To the reader: each result here is what a machine-learned model estimates the named functional would give, not a calculation or measurement. Some random noise has been added.

According to surrogate HSE06, the binding energy (neutral pair relative to its separate neutral parts, positive if bound) for a pair of adjacent defects in zinc-blende GaAs comprising Ti on the Ga sublattice and the Co_Ga substitutional defect equals about 0.49 eV.
What does surrogate HSE06 give for the neutral complex binding energy of the nearest-neighbour pair of the Fe_i defect and Si at a site normally held by O in hexagonal La2O3? 3.2 eV.
Note on the nearest-neighbour configuration of a single Br atom replacing As and a single As vacancy in AlAs (F-43m): defect-pair binding energy (all species neutral, positive for attraction) with surrogate HSE06 is about 1.5 eV.
The surrogate HSE06 functional places the defect binding energy (pair and separate parts all uncharged, positive means bound) for In0.5Ga0.5As, with In and Ga in alternate (001) planes (the real alloy is mostly random) containing one Sn atom in place of a host In atom and an extra Pd atom between lattice sites as nearest neighbours at 0.52 eV.
If surrogate HSE06 is used for a vacant W site with one F atom adsorbed on the sheet as its nearest neighbour in monolayer WSe2, the resulting neutral-pair binding energy is 1.7 eV.
The surrogate HSE06 defect-pair binding energy for ZrO2 containing an empty O lattice site and Cl on the O sublattice as nearest neighbours (remark: all defects neutral) is about 0.3 eV.
Note on the nearest-neighbour configuration of the Te-on-O substitution and the Co_i defect in GeO2 (P42/mnm): neutral-pair binding energy (positive when the pair is more stable than its separate neutral parts) with surrogate HSE06 is -0.1 eV.
Note that the surrogate HSE06 neutral complex binding energy for an extra Ru atom between lattice sites and substitutional Be on the W site side by side in WS2 (P63/mmc) is about 3.28 eV.
For the defect binding energy (pair and separate parts all uncharged, positive means bound) of an extra C atom between lattice sites in the first coordination shell of an extra N atom between lattice sites in wurtzite GaN, surrogate HSE06 yields 2.3 eV.
As for the Ru_i defect directly beside Sc at a site normally held by Zn in zinc-blende ZnTe (remark: all defects neutral), the defect-defect binding energy with surrogate HSE06 comes out at 1.1 eV.
We report the surrogate HSE06 binding energy (neutral pair relative to its separate neutral parts, positive if bound) for the C_i defect paired with interstitial Ru at nearest-neighbour distance in zinc-blende ZnTe as 4.13 eV.
The value we adopt for the surrogate HSE06 defect-defect binding energy of a pair of adjacent defects in anatase TiO2 comprising Bi on the O sublattice and vanadium at an interstitial site (remark: all defects neutral) is about 1.5 eV.
Surrogate HSE06 | Br at a site normally held by O immediately neighbouring Bi at a site normally held by Zn in ZnO (P63mc) | defect-pair binding energy (all species neutral, positive for attraction) | about -0.4 eV
Checked the surrogate HSE06 pairwise binding energy for one Ta atom in place of a host Al atom next to the Ag_Al substitutional defect in AlAs (remark: all defects neutral) and got 2.19 eV.
Q: What is the surrogate HSE06 association energy (energy released on pairing, with all species neutral) for the nearest-neighbour pair of an interstitial Cu atom and the Au interstitial in 4H-SiC? A: 2.1 eV.
For interstitial Ta immediately neighbouring the V_B defect in BAs, the pair binding strength (energy by which the neutral pair lies below its separate neutral constituents) expected from surrogate HSE06 is 3.4 eV.
Surrogate HSE06 puts the neutral-state binding energy for a single Ca atom replacing In and F on the O sublattice in adjacent positions in the In2O3 lattice at about 2.6 eV.
